Estimates, from a fitted model

# ML-estimated compression modulus [GPa]; ML-estimated Debye temperature [K]
Ir0.93Mn0.07O2 is 296 432
MgSb2 is 34.5 208
YCoIn5 is 77 263
MnZn6O8 is 169 456
Eu2Sn5Ni3 is 72 229
V6InSiN4 (P6_3/mmc, hexagonal) is 213 558
K2Sr(SiO3)2 is 60 423
Ho4B3N4 is 169 474
PtBi0.64In7.36O8 is 126 309
Fe1.84Mg0.16SiO4 (Fd-3m, cubic) is 199 619
Fe4N12Y is 101 517
V3Cd7 is 81 238
Li3SbSe3 (R3c, rhombohedral) is 24.9 212
AlNiSc is 111 407
Fe2Te3O8 (P6_3mc, hexagonal) is 42.5 275
Co5Te4Cl2O12 is 51 295